Estimates, from a fitted model

# ML-estimated refractive index n; ML-estimated bandgap [electron volts]; ML-estimated heat of formation [eV/atom]; ML-estimated volume per atom [Å^3]; ML-estimated coefficient of linear thermal expansion [10⁻⁶ K⁻¹]
LaScS3: 2.7 2.2 -2.36 22 12.2
Sr2Sb2Te3O2: 4.1 1.1 -1.48 27 19.0
Cu2TiN2O9: 1.9 2.7 -1.04 12.0 13.8
Be4NaSbS7: 2.4 2.6 -0.95 18.5 13.5
Pb2CN2O3: 2.3 3.0 -0.69 15.5 21.5
Pb0.552Cd0.0819Mn0.1911Sr0.175F2: 1.7 4.8 -2.79 15.4 19.8
CuH2CBrO3: 1.8 3.1 -0.95 12.4 19.1
CsKAuBr5: 1.6 1.7 -1.12 35 41.1
Al6Eu2Ca3Ge6O27: 1.7 4.1 -2.92 13.3 4.1
Zn2ZrO4 (zinc zirconium oxide): 2.0 4.3 -2.67 11.7 8.6
CaPdCl6: 1.9 1.9 -1.37 25 25.0
Ag2PtF6 (silver platinum fluoride): 1.7 2.9 -1.38 14.0 24.7
VPbO2.85S0.15 (P4mm): 2.4 1.6 -2.01 14.2 10.0
Yb2O6S: 1.8 3.8 -2.86 11.7 9.3
InAsO4: 1.8 4.0 -1.69 12.8 6.2
Y0.37Ti0.63O1.893 (yttrium titanium oxide): 2.2 3.4 -3.56 11.7 8.8
BaY2Pt2O8 (barium yttrium platinum oxide): 2.3 1.9 -2.39 13.1 8.8
NaGdSeO4: 1.8 4.9 -2.33 15.0 18.9
SrH2O7Br2: 1.7 5.1 -0.84 13.7 32.4
Mn2H8Se3N2O12: 1.7 3.7 -1.04 10.8 20.7
CdGe2N2O2: 2.0 3.0 -0.93 13.3 4.9
Ga0.94Al0.06N (gallium aluminum nitride): 2.3 3.4 -0.77 11.5 4.1